Surrogate-model predictions

Crystal & Space group & Case & Theory & Result \\
\hline
cubic diamond (C) & - & Co_C-Cl_i complex & ML-estimated HSE06 & binding energy of the neutral pair 3.15 eV \\
hafnon, HfSiO4 & - & Be on Hf's site next to Si on Hf's site & surrogate HSE06 & binding energy (positive if they attract) (Fermi level at the valence band's top) 0.38 eV \\
β-Ga2O3 & C2/m & Mo on the Ga site next to Mo on the Ga site & estimated HSE06 & pair binding energy (Mo_Ga(+1) + Mo_Ga(+2) → Mo_Ga–Mo_Ga(+3)) -0.65 eV \\
bixbyite Sc2O3 & - & Fe interstitial immediately neighbouring the Mn interstitial & estimated HSE06 & binding energy for all-neutral constituents 0.49 eV \\
monoclinic ZrO2 & - & Li-on-Zr substitution as a nearest neighbour of As substituting for O & ML-predicted HSE06 & stabilization energy of the pair in As_O(+3) + Li_Zr(-3) → As_O–Li_Zr(0) 3.9 eV \\
polar orthorhombic HfO2 & - & Al on Hf's site next to Sn on Hf's site & estimated HSE06 & binding energy (positive if they attract) (Fermi level at the conduction band's bottom) 0.18 eV \\
zinc-blende InP & - & Ge_In-Sc_In pair & estimated HSE06 & neutral binding energy 0 eV \\
B1 MgO & - & interstitial Cl atom in the first coordination shell of a single Li atom replacing Mg & ML-HSE06 & binding energy (attraction positive) for Li_Mg(-1) + Cl_i(+1) → Li_Mg–Cl_i(0) 1.18 eV \\
alpha-quartz SiO2 & P3221 & Sn on Si's site next to a vacancy of O & estimated HSE06 & complex binding energy for total charge 0 1.89 eV \\
cuprite Cu2O & - & nearest-neighbor pair of a vacancy on the copper site and scandium on the copper site & ML-estimated HSE06 & complex binding energy with E_F at mid-gap 1.66 eV \\
β-Si3N4 & P63/m & one Si atom in place of a host N atom and substitutional Na on the Si site on neighbouring sites & ML-predicted HSE06 & energy lowering upon pairing, Na_Si(-2) + Si_N(+1) → Na_Si–Si_N(-1) 3.87 eV \\
InGaZnO4 & P2/m & nearest-neighbour pair of the La-on-In substitution and Lu at a site normally held by In, an ordered alloy & ML-predicted HSE06 & E_B (neutral) 0.09 eV \\
diamond-cubic Ge & - & Sn at a site normally held by Ge adjacent to a single Zn atom replacing Ge & estimated HSE06 & binding energy (positive if they attract) (between neutral defects) 0.1 eV \\
θ-Al2O3 & - & P-on-Al substitution with Be at an interstitial site as its nearest neighbour & surrogate HSE06 & energy released by the reaction P_Al(0) + Be_i(0) → P_Al–Be_i(0) 2.45 eV \\
rutile GeO2 & - & gallium substituting for oxygen next to tantalum at a germanium site & ML-estimated HSE06 & pair binding energy at total charge +1 0.37 eV \\
4H-SiC & P63mc & nitrogen replacing a carbon atom paired with a Na_Si substitution & estimated HSE06 & energy lowering upon pairing, N_C(+1) + Na_Si(-2) → N_C–Na_Si(-1) 2.36 eV \\
wurtzite BeO & - & complex of As substituting for O and a Cr interstitial & estimated HSE06 & association energy for As_O(-1) + Cr_i(-1) → As_O–Cr_i(-2) 0.38 eV \\
bixbyite In2O3 & - & Cd at a site normally held by In as a nearest neighbour of Sc on the In sublattice & surrogate HSE06 & binding energy at E_F = the host's own trapped hole's level 0.13 eV \\
SiGe, ordered as zinc blende (the real alloy is random) & - & complex of the La-on-Ge substitution and a vacant Ge site at nearest-neighbour separation & surrogate HSE06 & binding energy (positive if they attract) (La_Ge(-1) + v_Ge(0) → La_Ge–v_Ge(-1)) 1.84 eV \\
tetragonal SnO & - & N on the O site next to a H atom at an interstitial site & surrogate HSE06 & association energy for N_O(-1) + H_i(+1) → N_O–H_i(0) 1 eV \\
bulk 2H-MoS2 & - & Cl_S-W_Mo complex & surrogate HSE06 & binding energy at E_F = the conduction band's bottom 0.06 eV \\
zinc-blende GaSb & - & In_Ga-O_i complex & estimated HSE06 & complex binding energy with E_F at the valence band's top -0.03 eV \\
2H-AlN & - & interstitial chromium next to interstitial manganese & estimated HSE06 & fixed-charge binding energy (q = +2) 0.34 eV \\
CuAu-type InGaAs2 & - & substitutional Sr on the Ga site next to Cu at a site normally held by Ga, an ordered alloy & ML-HSE06 & energy released by the reaction Cu_Ga(0) + Sr_Ga(-1) → Cu_Ga–Sr_Ga(-1) 0.26 eV \\